Estimated by a model fitted to DFT

According to estimated r2SCAN+rVV10, Nb(110) on Mg3Sb2(10-11) (remark: this method failed a lab check: work of separation) has a work of separation of 2.09 J/m². According to estimated r2SCAN+rVV10, NbAs(001) on ZrB12(100) has a work of separation of 4.72 J/m². According to estimated r2SCAN+rVV10, Pd3B(001) on Bi3Se4(0001) has a work of separation of 1.24 J/m². According to estimated r2SCAN+rVV10, NdGa2(10-12) on cubic TaN(100) has a work of separation of 1.86 J/m². At the estimated r2SCAN+rVV10 level, NbRh3(100) on SrTa2O6(100) (remark: this method failed a lab check: work of separation) shows a work of separation of 1.51 J/m². According to estimated r2SCAN+rVV10, P21/m PbTi3O7(100) on Fm-3m Rb2S(110) has a work of separation of 1.02 J/m². According to estimated r2SCAN+rVV10, AgAlSe2(110) on Si3Ge(210) [diamond structure (310)] has a work of separation of 1.37 J/m². According to estimated r2SCAN+rVV10, LaSe(100) on CaSe(100) (remark: this method failed a lab check: work of separation) has a work of separation of 1.19 J/m². At the estimated r2SCAN+rVV10 level, NiS(02-21) on KMgF3(100) (remark: this method failed a lab check: work of separation) shows a work of separation of 0.27 J/m². According to estimated r2SCAN+rVV10, Ta2B(001) on Li(111) has a work of separation of 2.31 J/m². According to estimated r2SCAN+rVV10, hexagonal GaN(10-10) on CuGaO2(11-20) has a work of separation of 1.25 J/m². At the estimated r2SCAN+rVV10 level, LuMg(100) on HfSiO4(101) (remark: this method failed a lab check: work of separation) shows a work of separation of 2.28 J/m².